# Predictions of a model fitted to DFT for known or invented materials

Crystal	Theory	Work function of RuO2 minus that of CuAu3 [eV]
L12-ordered CuAu3(100) with a rutile-type RuO2(110) overlayer	ML-r2SCAN+rVV10	0.6